Neural-network predictions for possibly hypothetical materials

Cs3CuGe4 (Pmmn, #59) by ML-GW (G0W0 from r²SCAN) → predicted electronic band gap 1.6 eV
CdTe(110) contacted by Ti5Ge3 by ML-r²SCAN → interface energy per unit area 0.8 J m⁻²
Br in the Ta matrix (T = 500 K) by ML-r²SCAN → free energy of grain boundary segregation -1.6 eV
Na3LuP2 (P-3m1, #164) by ML-r²SCAN → shear elastic modulus 30 GPa
Sc4BiSn3 (I4/mmm), Bi and Sn on each other's sites, charge: 0 by ML-r²SCAN+rVV10 → formation energy of a close antisite pair 0.0 eV
AgZn3InS5 (P1, #1), aluminum dopant on a zinc site (Al_{Zn}) by ML-r²SCAN with HSE06 band edges (remark: further charges may be stable) → (+/0) charge transition level above the VBM 2.4 eV
BiAlF6 (P-1, #2) by ML-PBE0 → predicted electronic band gap 7.7 eV
Hg3SiS2F6 (P-3m1, #164) by ML-r²SCAN+rVV10 → electron effective mass 0.7 m₀
MnV11N6 (Cm, #8) by ML-PBEsol → shear elastic modulus 143 GPa
Mg5Zn2S7 (Cmc21, #36), (110)-oriented surface by ML-r²SCAN → E_vac − E_VBM 6.7 eV
amorphous Ga12Ge74Te14 by ML-r²SCAN+rVV10 (remark: a learned potential made the glass) → energy of formation 0.1 eV/atom
half-Heusler LiZnP(110)/hexagonal SrAs(10-10) heterojunction by ML-r²SCAN+rVV10 with HSE06 band edges → valence-band offset (LiZnP minus SrAs) -0.3 eV
TaAl3 (R-3m, #166), (02-21)-oriented surface by ML-r²SCAN → surface energy 1.7 J m⁻²
HfTiVFe2B6 (I4/mmm) by ML-HSE06 → predicted electronic band gap 0.0 eV
Cs3Nb2Ge9 (P63/mmc) by ML-r²SCAN+rVV10 → predicted electronic band gap 0.0 eV
3C-SiC(110) contacted by VCoSi by ML-r²SCAN → interface energy per unit area 2.9 J m⁻²
LiGe6As6 (C2/m) by ML-r²SCAN → compression modulus 26 GPa
orthorhombic Zn2SnO4(101) [spinel (111)]/cubic MgTe2(100) heterojunction by ML-r²SCAN+rVV10 with HSE06 band edges → valence-band offset (Zn2SnO4 minus MgTe2) -2.0 eV
a-Sb0.17Te0.26S0.57 by ML-r²SCAN+D3 (remark: a learned potential made the glass) → ΔE_f 0.0 eV/atom
amorphous Ge35S52Se13 by ML-r²SCAN+rVV10 (remark: a learned potential made the glass) → E 18 GPa
Cs2HGdBr6 (Fm-3m) by ML-HSE06 → predicted electronic band gap 4.7 eV
rhombohedral LaCuO2(01-12)/CaFe2O4-type SrIn2O4(100) heterojunction, fit 2 by ML-r²SCAN+rVV10 with HSE06 band edges → valence-band offset (LaCuO2 minus SrIn2O4) 1.3 eV
Pr3CuSn3 (Imm2) by ML-r²SCAN+rVV10 → compression modulus 67 GPa
BaCu3Si2 (Cmmm) by ML-r²SCAN → formation enthalpy -0.2 eV/atom
Li2NiAl (F-43m, #216), (210)-oriented surface by ML-r²SCAN → electron work function 3.3 eV
LiScTe3O8 (P63mc, #186), (10-10)-oriented surface by ML-r²SCAN+U → surface energy 0.5 J m⁻²
amorphous germanium tantalum oxynitride (Ta/(Ge+Ta) = 0.12, N/(N+O) = 0.38) by an ML model of a learned potential → mass per unit volume 4.5 g/cm³
KBrO4 (Pnma, #62) by ML-r²SCAN (remark: without LO-TO splitting) → maximum zone-center phonon frequency (no LO-TO splitting) 942 1/cm
La3Ga2AlO9 (P-3m1, #164) by ML-HSE06 → high-frequency dielectric constant 4.3
KAgGeSeS2 (Cc, #9) by ML-r²SCAN+rVV10 → shear elastic modulus 11 GPa
Hf3O3P2 (Cm, #8), oxygen monovacancy (V_{O}) by ML-r²SCAN with HSE06 band edges (remark: further charges may be stable) → (+/0) charge transition level above the VBM 1.2 eV
AlAs0.4375Sb0.5625/In0.6875Al0.25Ga0.0625As0.6875Sb0.3125 on GaSb(001) by ML-HSE06 + spin-orbit coupling (remark: this method failed a lab check) → valence-band offset (AlAs0.4375Sb0.5625 minus In0.6875Al0.25Ga0.0625As0.6875Sb0.3125) -0.1 eV